# Estimates from a network trained on simulations for real and hypothetical materials (not calculations)

monolayer SnSe on Ir(110) by ML-r²SCAN+rVV10 with HSE06 band edges (remark: this method failed a lab check) => Schottky barrier to the conduction band 0.58 eV
sodium lanthanum yttrium selenide Na2LaYSe4 (R3m) by ML-r²SCAN+rVV10 => bulk modulus B0 41.1 GPa
YOF (yttrium oxyfluoride) (R-3m), point defect Mg_Y by ML-HSE06 (remark: further charges may be stable) => (0/1−) acceptor level above the valence band 0.98 eV
RbLaRu4As4 (P4/mmm) by ML-r2SCAN => shear modulus μ 37.7 GPa
Rh(100) contact to monolayer GaSe by ML-r²SCAN+rVV10 with HSE06 band edges (remark: this method failed a lab check) => Schottky barrier to the conduction band 1.09 eV
HfGe/α-Ga2O3(11-20) by ML-r²SCAN with HSE06 band edges (remark: this method failed a lab check) => Schottky barrier to the conduction band 0.34 eV
Cu3Ga29Hf6Y3Ba (R-3m), neutral point defect v_Ba, Ba-rich limit by ML-r2SCAN => formation energy 2.45 eV
strontium copper gallium sulfide SrCu2GaS4 (I-42m), (102) surface by ML-RPBE => E_ads(O) from RPBE 1.43 eV